# Predictions of a model fitted to DFT for materials that may not exist (not calculations)

We ran ML-r2SCAN meta-GGA on Ba3Ca4 (space group I4/mmm) and found that its g(E$_{F}$) is 0.91 per eV per atom.